A fitted model's guesses

With ML-r²SCAN, we obtain for orthorhombic Bi<sub>2</sub>CoSbO<sub>7</sub> (Imma) (temperature: 300 K) a phonon thermal conductivity of the isotopically pure crystal of 2.28 W/(m K). Calculations on MgAl2SiN4 (I-42m) (at 300 K) with ML-r²SCAN yield a phonon thermal conductivity of the isotopically pure crystal of 120 W/(m K). With ML-r²SCAN, we obtain for tetragonal ordered Sn<sub>0.25</sub>Ge<sub>0.25</sub>Si<sub>0.5</sub> (I-42d) (temperature: 300) an isotopically pure average lattice thermal conductivity at 300 K (r2SCAN, BTE) of 72 W/(m K). With ML-r2SCAN+U, we obtain for triclinic CoTiF<sub>6</sub> (P-1) (temperature: 300 K) a phonon thermal conductivity of the isotopically pure crystal of 3.5 W/(m K).